{"compound": "amorphous Sb20As8Se65S7", "method": "ML-r²SCAN+D3", "remark": "a learned potential made the glass", "formation energy per atom (ΔE_f) [eV per atom]": -0.05}
{"compound": "melt-quenched amorphous Se-Te-As-Sb (17 at.% Te, 15 at.% As and 10 at.% Sb, balance Se)", "method": "ML-r²SCAN+D3", "remark": "a learned potential made the glass", "formation energy per atom (ΔE_f) [eV per atom]": -0.01}
{"compound": "melt-quenched amorphous SrSiON (22.2 at.% Sr, 21.3 at.% Si, 40.1 at.% O and 16.4 at.% N)", "method": "ML-r2SCAN", "remark": "a learned potential made the glass", "formation energy per atom (ΔE_f) [eV per atom]": -2.58}
{"compound": "melt-quenched amorphous aluminum silicon yttrium oxide (Al₀.₅Si₀.₂₇Y₀.₂₃O₁.₆₃₅)", "method": "ML-r2SCAN", "remark": "a learned potential made the glass", "formation energy per atom (ΔE_f) [eV per atom]": -3.24}
{"compound": "melt-quenched amorphous aluminum silicon lanthanum oxide (Al₀.₅₃Si₀.₃₂La₀.₁₅O₁.₆₆)", "method": "ML-r2SCAN", "remark": "a learned potential made the glass", "formation energy per atom (ΔE_f) [eV per atom]": -3.17}
{"compound": "melt-quenched amorphous SiTaAlON (28.4 at.% Si, 6.1 at.% Ta, 1.4 at.% Al, 43.5 at.% O and 20.5 at.% N)", "method": "ML-r2SCAN", "remark": "a learned potential made the glass", "formation energy per atom (ΔE_f) [eV per atom]": -2.21}
{"compound": "melt-quenched amorphous S-As-Sb (13 at.% As and 9 at.% Sb, balance S)", "method": "ML-r²SCAN+D3", "remark": "a learned potential made the glass", "formation energy per atom (ΔE_f) [eV per atom]": 0.00}
{"compound": "amorphous Ta55Sc40Ti5 oxide", "method": "ML-r2SCAN", "remark": "a learned potential made the glass", "formation energy per atom (ΔE_f) [eV per atom]": -3.09}
{"compound": "amorphous Sb67Mg33 oxide", "method": "ML-r2SCAN", "remark": "a learned potential made the glass", "formation energy per atom (ΔE_f) [eV per atom]": -2.15}
{"compound": "amorphous Si65As35 oxide", "method": "ML-r2SCAN", "remark": "a learned potential made the glass", "formation energy per atom (ΔE_f) [eV per atom]": -2.59}
{"compound": "amorphous Ge27Si5Sb3S53Se12", "method": "ML-r²SCAN+D3", "remark": "a learned potential made the glass", "formation energy per atom (ΔE_f) [eV per atom]": -0.29}
{"compound": "amorphous Sb9Ga7Se84", "method": "ML-r²SCAN+D3", "remark": "a learned potential made the glass", "formation energy per atom (ΔE_f) [eV per atom]": -0.06}